Estimates, from a fitted model

For each compound: ML-estimated enthalpy of formation ΔH_f [eV atom⁻¹]; ML-estimated incompressibility [GPa]; ML-estimated thermal expansion coefficient [10⁻⁶/K]; ML-estimated maximum zone-centre phonon frequency [cm⁻¹]
trigonal NaAg₄S₄ (P3̄m1, #164) | -0.33, 43, 25.8, 350
Sb₀.₉Pb₀.₁ | -0.02, 39, 14.6, 150
La₃Pt | -0.69, 43, 11.6, 130
monoclinic Ga(HO)₃ (P2₁/c, #14) | -1.49, 61, 17.2, 3200
orthorhombic Y₂C₂ (Immm, #71) | -0.56, 110, 9.2, 810
monoclinic EuFO (P2₁/c, #14) | -3.82, 130, 12.0, 480
LiBrF₆ | -1.45, 17, 38.3, 630
SCrO₄ | -1.83, 61, 9.8, 1200